Estimates for ideal, clean interfaces

{"compound": "P6/mmm ThNi2(0001)/Pnma Nb2C(011)", "method": "estimated r2SCAN+rVV10", "work of separation (WoS) [J m⁻²]": 4}
{"compound": "P4/nmm PaAs2(001)/Fm-3m Rb2O(111)", "method": "estimated r2SCAN+rVV10", "remark": "this method failed a lab check: work of separation", "work of separation (WoS) [J m⁻²]": 0.4}
{"compound": "C2/m Pt3Si(11-1)/F-43m YPtSb(100)", "method": "estimated r2SCAN+rVV10", "remark": "this method failed a lab check: work of separation", "work of separation (WoS) [J m⁻²]": 2.6}
{"compound": "Fm-3m Ag(100)/Fm-3m Ir(100)", "method": "estimated r2SCAN+rVV10", "work of separation (WoS) [J m⁻²]": 3.3}
{"compound": "P6/mmm TaB2(10-12) on F-43m CdS(110)", "method": "estimated r2SCAN+rVV10", "remark": "this method failed a lab check: work of separation", "work of separation (WoS) [J m⁻²]": 1.9}
{"compound": "Cmcm Hf3AlN(001)/P63/mmc Re(10-11)", "method": "estimated r2SCAN+rVV10", "work of separation (WoS) [J m⁻²]": 4.5}
{"compound": "P42/mnm TaO2(100) on P-3m1 Tm2O2S(0001)", "method": "estimated r2SCAN+rVV10", "remark": "this method failed a lab check: work of separation", "work of separation (WoS) [J m⁻²]": 1.6}
{"compound": "P-6m2 MoP(10-10) on Pnnm PtO2(110)", "method": "estimated r2SCAN+rVV10", "remark": "this method failed a lab check: work of separation", "work of separation (WoS) [J m⁻²]": 3.1}